# Values estimated by a neural network for real and hypothetical materials (not calculations)

Calculations on rhombohedral MnThPu2Se4 (R3) with ML-r²SCAN+rVV10 yield a plasma energy of 0.9 eV.
Calculations on Y16AuGa15O48 (P-1) with ML-HSE06 yield a predicted E_gap of 2.6 eV.
With ML-r²SCAN with hybrid band edges, we obtain for amorphous Ti0.8La0.2O1.38N0.35 on GaN (remark: a learned potential made the glass; this method failed a lab check) a conduction-band offset ΔE_c (Ti0.8La0.2O1.38N0.35 relative to GaN) of 0.5 eV.
With ML-r2SCAN, we obtain for a-P0.45W0.27Sc0.16Ni0.12 (remark: a learned potential made the glass) a mass density ρ_m of 8.2 g cm⁻³.